Approximate values from a learned model for real and hypothetical materials (not simulated directly)

Calculations on the (110) facet of orthorhombic CoCu₂Ge₄ (C222₁) with ML-r²SCAN yield an E_vac − EF of 4.60 eV.
With ML-r2SCAN with HSE06's shift, we obtain for Si–Y–Ba–Zr–O–N glass (20.1 at.% Si, 7 at.% Y, 7 at.% Ba, 7 at.% Zr, 34.3 at.% O and 24.8 at.% N) (remark: a learned potential made the glass; this method failed a lab check) an estimated Tauc band gap of 3.77 eV.
With ML-r2SCAN+rVV10, we obtain for GeSbTe glass (atomic ratio Ge:Sb:Te = 47:25:28) (remark: a learned potential made the glass) a modulus of elasticity of 38.1 GPa.
With ML-r2SCAN on a learned potential's paths, we obtain for Zr vacancy (V(Zr)) diffusion in hexagonal Zr (P6/mmm) (path: the easiest) an activation energy for migration of 0.52 eV.
Calculations on the (001) facet of triclinic La₆Y₂TeC₆ (P-1) with ML-r2SCAN+rVV10 yield an E_vac − EF of 3.05 eV.
With ML-r2SCAN with HSE06 band edges, we obtain for the PdSi/6H-SiC(0001) interface (remark: this method failed a lab check) an n-type SBH of 1.40 eV.
Calculations on BiSc4Te3 (P-3m1) with ML-r2SCAN+rVV10 yield a K0 of 68 GPa.
With ML-r²SCAN, we obtain for orthorhombic CaYGaO₄ (Pnma) a shear elastic modulus of 59 GPa.